# Predictions of a model fitted to DFT for real and hypothetical materials (not simulated directly)

Task: estimate the ML-r2SCAN+rVV10 result for a film of YH$_{2}$(110) [Fm$\bar{3}$m] on Nb$_{2}$O$_{5}$(001) [P2$_{1}$/m] (remark: this method failed a lab check).
Answer: separation work 2.40 J m-2

Q: What does ML-r2SCAN+rVV10 give for CuZn(110)/NiSi(210) (remark: this method failed a lab check)?
A: The ideal work of separation (W$_{sep}$) is 2.77 J m-2.

Task: estimate the ML-r2SCAN with hybrid band edges result for the Ge–a-TbO$_{1.29}$N$_{0.14}$ interface (remark: a learned potential made the glass; this method failed a lab check; 4f levels left out).
Answer: ΔE$_{c}$ (Tb$_{1}$O$_{1.29}$N$_{0.14}$ minus Ge) 2.13 eV

Task: estimate the ML-r2SCAN+rVV10 result for the (10$\bar{1}$2) surface of Bi$_{3}$Tm$_{5}$ in P6$_{3}$/mcm.
Answer: work function Φ 3.47 eV